Properties predicted by machine learning for possibly hypothetical materials.

Calculations on a film of AgMg(110) on Ca-terminated orthorhombic perovskite-type CaZrO3(010) with ML-r2SCAN+rVV10 with HSE06 band edges yield an electron barrier of 1.58 eV.

Calculations on a film of CuPd(110) on Zr-terminated orthorhombic perovskite-type CaZrO3(010) with ML-r2SCAN+rVV10 with HSE06 band edges yield an electron barrier of 2.66 eV.

Calculations on a film of Pt(111) on orthorhombic perovskite-type NaTaO3(120) with ML-r2SCAN+rVV10 with HSE06 band edges yield an electron barrier of 1.06 eV.

With ML-r2SCAN+rVV10 with HSE06 band edges, we obtain for a film of Rh(001) on rock salt-type BaO(001) an electron barrier of 1.45 eV.

Calculations on a film of Pt(001) on orthorhombic perovskite-type CaTiO3(001) with ML-r2SCAN+rVV10 with HSE06 band edges yield an electron barrier of 0.82 eV.

Calculations on AgMg(110) on CaMoO4(001) (scheelite structure) with ML-r2SCAN+rVV10 with HSE06 band edges yield an electron barrier of 0.42 eV.

Calculations on a film of Bi(0001) on Si-terminated X1 oxyorthosilicate-type La2SiO5(010) with ML-r2SCAN+rVV10 with HSE06 band edges yield an electron barrier of 2.64 eV.

With ML-r2SCAN+rVV10 with HSE06 band edges, we obtain for a film of CuAu(101) on olivine-type Mg2SiO4(100) an electron barrier of 3.82 eV.

Calculations on a film of Cd(0001) on wurtzite-type BeO(10−10) with ML-r2SCAN+rVV10 with HSE06 band edges yield an electron barrier of 4.84 eV.

With ML-r2SCAN+rVV10 with HSE06 band edges, we obtain for a film of Ca(001) on SiO2(110) (rutile type) an electron barrier of 2.57 eV.

With ML-r2SCAN+rVV10 with HSE06 band edges, we obtain for a film of CuZn(110) on B-type pentoxide-type Nb2O5(110) an electron barrier of 0.95 eV.

Calculations on a film of W(110) on wolframite-type ZnWO4(010) with ML-r2SCAN+rVV10 with HSE06 band edges yield an electron barrier of 0.36 eV.